## amorphous Ga5Ge4Sb6Te85
ML-HSE06 results
remark: a learned potential made the glass
predicted energy gap excluding band tails: 1.14 eV

## Ca2AuSb (space group Amm2), (100) surface
ML-r2SCAN+rVV10 results
work function Φ: 2.69 eV